Predictions of a model fitted to DFT for materials that may not exist (not calculations)

formula; symmetry; theory; interband part of Im ε(ω) at a photon energy of 2 eV
MgYRhIr; F-43m; ML-DFT (r2SCAN); 11.8
Ba6Y6AlAsAu2; R-3m; ML-DFT (r2SCAN); 12.8
Ca3Ag2As7; Cmmm; ML-DFT (r2SCAN); 10.5
V2Mn3Zn; P4/mmm; ML-DFT (r2SCAN); 19.0
HfReSn; C2/c; ML-DFT (r2SCAN); 20.4
MoNb2Al2; P4/mbm; ML-DFT (r2SCAN); 21.4
YCuGa2Zn4; P4/mmm; ML-DFT (r2SCAN); 22.3
Sr3HfZnPt6Rh5; C2/m; ML-DFT (r2SCAN); 22.6
V2Cr2Al; I4/mmm; ML-DFT (r2SCAN); 27.3
MnVAl; I4mm; ML-DFT (r2SCAN); 23.5
Pt2AuSn6; P-31m; ML-DFT (r2SCAN); 27.2
YZn5; P6/mmm; ML-DFT (r2SCAN); 22.0
NiAuO2; P6_3/mmc; ML-r²SCAN+U; 2.66
La6Ir2In; C2/m; ML-DFT (r2SCAN); 19.3
Pd2P; Fm-3m; ML-DFT (r2SCAN); 5.51
Sr2IrFe8; P4_2; ML-DFT (r2SCAN); 18.0